These calculated values have been blurred a little, so none is exact

crystal, space group, case, functional, remark, result
monoclinic HfO2, P21/c, Sn substituting for Hf with the F-on-O substitution as its nearest neighbour, approximate HSE06, -, E_B (neutral) 0.91 eV
wurtzite GaN, P63mc, As on N's site next to interstitial Li, approximate HSE06, -, binding energy (Fermi level at the valence band's top) 0.07 eV
α-Al2O3, -, one Ge atom in place of a host Al atom immediately neighbouring Zr substituting for Al, approximate HSE06, some electrons of Ge_Al–Zr_Al(-4) may be the host's own; Ge_Al–Zr_Al(-4) may not be converged; the host may rearrange around Ge_Al–Zr_Al(-4); some electrons of Ge_Al(-3) may be the host's own, binding energy (Fermi level at the conduction band's bottom) 0.88 eV